1. MnCrIr9Rh6 (I4/mmm): ML-r2SCAN meta-GGA Young's modulus 460 GPa
2. Mn<sub>5</sub>FeCo<sub>2</sub>Te<sub>11</sub> (Imm2, no. 44): ML-r²SCAN+rVV10 Young's modulus 48.9 GPa
3. BiDy<sub>4</sub>Al<sub>7</sub> (C2, no. 5): ML-r2SCAN meta-GGA Young's modulus 124 GPa
4. SmCoGe<sub>2</sub> (Cmcm, no. 63): ML-r²SCAN+rVV10 Young's modulus 139 GPa
5. Ti<sub>2</sub>Cr<sub>2</sub>Ga<sub>2</sub>As<sub>5</sub>Pd<sub>3</sub> (P3m1, no. 156): ML-r2SCAN meta-GGA Young's modulus 125 GPa
6. HfPd<sub>2</sub>Rh<sub>3</sub> (I4<sub>1</sub>/amd, no. 141): ML-r2SCAN meta-GGA Young's modulus 262 GPa
7. Ir<sub>3</sub>Cu (P4/nmm, no. 129): ML-r2SCAN meta-GGA Young's modulus 414 GPa
8. La<sub>3</sub>RuPd<sub>2</sub>Sn<sub>3</sub> (P-62m, no. 189): ML-r2SCAN meta-GGA Young's modulus 94 GPa
9. Ca6In3Ru5Rh4 (P3m1): ML-r²SCAN+rVV10 Young's modulus 83 GPa
10. Ni<sub>5</sub>Au<sub>3</sub>Be<sub>6</sub> (P4/mmm, no. 123): ML-DFT (PBEsol) Young's modulus 171 GPa
11. Al<sub>11</sub>O<sub>15</sub>N (P1, no. 1): ML-r2SCAN meta-GGA Young's modulus 352 GPa
12. SrIr<sub>4</sub>Sn<sub>6</sub> (I-42m, no. 121): ML-r2SCAN meta-GGA Young's modulus 163 GPa
13. Cd<sub>9</sub>Ga<sub>8</sub>Ni<sub>3</sub>O<sub>4</sub> (P-3, no. 147): ML-r2SCAN meta-GGA Young's modulus 90 GPa
14. Hf<sub>4</sub>Nb<sub>6</sub>Cu<sub>3</sub>Au<sub>18</sub> (Pm-3m, no. 221): ML-DFT (PBEsol) Young's modulus 151 GPa
15. ScZnGa2 (P4/mmm): ML-r2SCAN meta-GGA Young's modulus 160 GPa
16. Mn<sub>7</sub>Nb<sub>2</sub>Al<sub>3</sub>Pd<sub>3</sub>Au<sub>3</sub> (P3m1, no. 156): ML-r2SCAN meta-GGA Young's modulus 133 GPa